# Machine-learning estimates for materials that may not exist (not first-principles results)

- N2Se3 [C2/c]: ML-r²SCAN+U and HSE06 ε$_{∞}$ 4.90
- Fe$_{8}$CoNi$_{3}$O$_{16}$ [P$\bar{4}$m2, no. 115]: ML-r²SCAN+U G 77 GPa
- Fe$_{4}$BaO$_{7}$ [P$\bar{3}$1c, no. 163]: ML-DFT-r2SCAN mean linear CTE at 300 K 7.9 ×10⁻⁶ K⁻¹
- MgCdS$_{2}$ [P4$_{2}$/m, no. 84]: ML-r²SCANh ε$_{∞}$ 3.86
- Sn$_{3}$Sb$_{8}$Te$_{14}$S$_{2}$ [P222, no. 16]: ML-r²SCAN+rVV10 lattice contribution to the thermal conductivity at 300 K (directional average, single isotope per element, r2SCAN + BTE) 0.65 W/m-K
- Tl3In2Au5SeS6 [Pmm2]: ML-r²SCAN+rVV10, without spin-orbit coupling, averaged at 300 K, over all directions mean hole effective mass m$_{h}$* 0.76 m_0
- MoTe$_{2}$ monolayer in contact with WSi$_{2}$(110): ML-r²SCAN+rVV10 with HSE06 band edges (remark: this method failed a lab check) electron barrier height 0.55 eV
- CuNi$_{2}$Ag$_{6}$ [C2/m, no. 12]: ML-DFT-r2SCAN estimated E$_{gap}$ 0.00 eV
- Bi$_{16}$ErGd$_{7}$Br$_{8}$O$_{32}$ [P2$_{1}$, no. 4]: ML-DFT-r2SCAN (remark: without LO-TO splitting) highest optical phonon frequency at Γ 637 cm⁻¹
- Au$_{3}$CuHf$_{2}$ [P4/nmm, no. 129]: ML-DFT-r2SCAN compression modulus 162 GPa
- Ba3AgAl4 [Pmmn], neutral Al vacancy, Al-rich: ML-DFT-PBEsol formation energy 1.27 eV
- Ag$_{4}$In$_{2}$La$_{2}$Sb$_{2}$Te$_{11}$ [P2$_{1}$, no. 4]: ML-r²SCAN+rVV10 effective mass of holes 0.62 m_0
- Re(0001) in contact with Si$_{2}$N$_{2}$O(110): ML-r²SCAN+rVV10 (remark: this method failed a lab check) reversible work per unit area to separate the interface into two free surfaces 2.16 J/m^2
- Be(0001) in contact with Cu$_{2}$O(111): ML-r²SCAN+rVV10 with HSE06 band edges electron barrier height 1.08 eV
- BaZrO$_{3}$/SrSnO$_{3}$ (substrate: K$_{0.5}$Ag$_{0.5}$Ta$_{0.5}$Nb$_{0.5}$O$_{3}$(001)): an ML model of a dielectric-dependent hybrid + SOC (remark: this method failed a lab check) valence band discontinuity ΔE$_{v}$ (positive if higher in BaZrO$_{3}$) 0.38 eV
- SiGe (Ge content 37.5%)/SiGe (Ge content 15.625%) (substrate: Ge(001)): ML-HSE06 + SOC (remark: this method failed a lab check) valence band discontinuity ΔE$_{v}$ (positive if higher in Si$_{0.625}$Ge$_{0.375}$) 0.10 eV
- iridium containing dissolved hydrogen at 700 kelvin: ML-DFT-r2SCAN GB segregation free energy -0.55 eV
- AlW$_{11}$B$_{24}$ [R$\bar{3}$m, no. 166], (11$\bar{2}$0) surface plane: ML-DFT-r2SCAN electron work function 4.70 eV
- C$_{6}$H$_{12}$MgN$_{4}$O$_{9}$Nb$_{2}$ [P$\bar{1}$, no. 2]: ML-r²SCAN+rVV10 effective mass of electrons 12.0 m_0
- amorphous SiO$_{2}$–HfO$_{2}$ dielectric stack incorporating a layer of Pb–Zr–O with cation fractions of 50% Pb and 50% Zr: ML-DFT-r2SCAN (remark: a learned potential made the glass; this method failed a lab check; the HfO2 is largely crystalline) V$_{t}$ shift -0.528 V
- amorphous Al51Si30Ti19 oxide: ML-r²SCAN with HSE06's shift (remark: a learned potential made the glass; this method failed a lab check) estimated optical band gap E$_{g}$ from the Tauc plot 4.44 eV
- glassy (Ga$_{2}$O$_{3}$)$_{0.89}$(Al$_{2}$O$_{3}$)$_{0.11}$: ML-DFT-r2SCAN (remark: a learned potential made the glass) formation energy per atom -2.34 eV per atom
- ZrGe$_{2}$Rh [Imm2, no. 44], (130) surface plane: ML-DFT-r2SCAN electron work function 4.30 eV
- amorphous Sn55Ga29In9Zn7 oxide: ML-DFT-r2SCAN (remark: a learned potential made the glass) dielectric constant κ (static) 14.0
- Mo$_{3}$Si/AlSb(110) metal-semiconductor junction: ML-r²SCAN with HSE06 band edges (remark: this method failed a lab check) electron barrier height 0.86 eV
- ZnSr3Hf4O12 [Pm], (010) surface: ML-DFT-r2SCAN γ$_{surf}$ 1.34 J/m^2
- Ga$_{16}$H$_{16}$CuN$_{2}$O$_{5}$ [P$\bar{1}$, no. 2]: ML-r²SCAN+rVV10 estimated E$_{gap}$ 0.93 eV
- glassy Al$_{32}$Se$_{68}$: ML-r²SCAN+rVV10 (remark: a learned potential made the glass) formation energy per atom -0.68 eV per atom
- amorphous SiO$_{2}$–HfO$_{2}$ dielectric stack incorporating a layer of Al–Sc–O with cation fractions of 50% Al and 50% Sc: ML-DFT-r2SCAN (remark: a learned potential made the glass; this method failed a lab check; the HfO2 is largely crystalline) V$_{t}$ shift -0.018 V
- Zn$_{3}$Pd$_{2}$Sr [P6/mmm, no. 191], neutral vacancy on the Pd sublattice, at the Pd-rich extreme: ML-DFT-r2SCAN formation energy 1.59 eV
- SnTa$_{5}$B$_{2}$ [I4/mcm, no. 140], (001) surface plane: ML-DFT-r2SCAN electron work function 4.44 eV
- Ni$_{2}$AuMg [F$\bar{4}$3m, no. 216], (110) surface plane: ML-DFT-r2SCAN γ$_{surf}$ 1.34 J/m^2